Within ML-r2SCAN+rVV10, tetragonal In7Sc3C3N14 (P-42m) is found to have a predicted band gap of 1.20 eV. triclinic NiCuV3SrF18 (P1) was studied in ML-r2SCAN+U, where its predicted band gap equals 0.95 eV. rhombohedral PaLiSb2S6 (R3) was studied in ML-r2SCAN+rVV10, where its predicted band gap equals 1.41 eV. Within ML-r2SCAN, monoclinic Rh2Pd2Ir6VTa (Pm) is found to have a predicted band gap of 0.00 eV.